Within ML-r2SCAN with HSE06 band edges, nitrogen at the oxygen position in V₂ZnO₆ (C2/m, No. 12) (optimal growth conditions for forming the defect) (remark: further charges may be stable) is found to have a formation energy in the +1 charge state with the Fermi level at the valence band maximum of 2.62 eV. A hydrogen interstitial in HgMg₂Se₃ (Cc, No. 9) (optimal growth conditions for forming the defect) was studied in ML-r2SCAN+rVV10 with HSE06 band edges (remark: further charges may be stable), where its formation energy in the +1 charge state with the Fermi level at the valence band maximum equals 0.21 eV. Within ML-r2SCAN+rVV10 with HSE06 band edges, S on Mo's site in TcMoS4 (Cmm2) (in the growth that favours it most) (remark: further charges may be stable) is found to have a formation energy in the +1 charge state with the Fermi level at the valence band maximum of 3.17 eV. Germanium at the niobium position in NbTa₃Ti₄Ga₄O₂₄ (Pm, No. 6) (optimal growth conditions for forming the defect) was studied in ML-r2SCAN with HSE06 band edges (remark: further charges may be stable), where its formation energy in the +1 charge state with the Fermi level at the valence band maximum equals 0.79 eV.